Formula  Space group  Case  Method  Remark  Result
cubic Au (111) contact on trigonal GeO2 (10-10)  -  -  ML-r2SCAN+rVV10 with HSE06 band edges  this method failed a lab check  electron barrier 2.46 eV
Y2PuN  Immm  -  ML-DFT-r2SCAN  -  bulk modulus 67 GPa
AlCsSe2  #15  -  ML-r2SCAN and r2SCAN+rVV10  -  static dielectric constant 7.1
melt-quenched amorphous Ga61Mo29S10  -  -  an ML model of a learned potential  -  density 4.61 g/cm³
ScTa2Os5B2  P-3m1  -  ML-DFT-r2SCAN  -  bulk modulus 304 GPa
amorphous As59La41 oxynitride with 27% N  -  -  an ML model of a learned potential  -  density 5.17 g/cm³
ScB2 on InP(110)  -  -  ML-DFT-r2SCAN  -  interface energy 0.88 J/m²
Pt5Co3  #123  Co–Pt exchange defect, charge: 0  ML-DFT-r2SCAN  -  energy to exchange two nearby atoms 0.36 eV
Ba2TlF7(110) slab  #65  -  ML-r2SCAN+rVV10  -  ionization energy 7.46 eV
Sn4Cu3SrO12  #204  -  ML-r2SCAN and HSE06  -  static dielectric constant 13.4
P63/mmc Ta2AlC(0001) on P6/mmm YGa2(11-20)  -  -  ML-r2SCAN+rVV10  this method failed a lab check  work of separation 3.77 J/m²
GdCoH6  R-3m  -  ML-DFT-r2SCAN  -  formation energy -0.40 eV per atom